Machine-learning estimates, not calculations

the barium(110)–titanium dioxide (001) (brookite structure) interface was studied in surrogate r²SCAN+rVV10 (remark: this method failed a lab check: a work of adhesion's change between two substrates), where its ideal work of separation equals 1.71 J m⁻². Within surrogate r²SCAN+rVV10, Fm-3m PaN(100) on P63/mmc Co(10-11) is found to have an ideal work of separation of 3.84 J m⁻². cubic CoGa(110) with a monoclinic Nb2Se(100) overlayer was studied in surrogate r²SCAN+rVV10, where its ideal work of separation equals 2.19 J m⁻². Y(0001) on Ni2B(101) (CuAl2 structure) was studied in surrogate r²SCAN+rVV10 (remark: this method has passed no lab check, and failed one on pairs that react), where its ideal work of separation equals 4.21 J m⁻². hexagonal cadmium(10-11) with a tetragonal Ta2Se(001) overlayer was studied in surrogate r²SCAN+rVV10, where its ideal work of separation equals 0.63 J m⁻². Pm-3m PrMg(110) on Fm-3m VN(100) was studied in surrogate r²SCAN+rVV10, where its ideal work of separation equals 2.1 J m⁻². antiperovskite potassium auride oxide (110) with a cubic silicon(110) overlayer was studied in surrogate r²SCAN+rVV10, where its ideal work of separation equals 0.83 J m⁻². Within surrogate r²SCAN+rVV10, cubic SrHg(110) with a cubic ScPd3(110) overlayer is found to have an ideal work of separation of 2.88 J m⁻².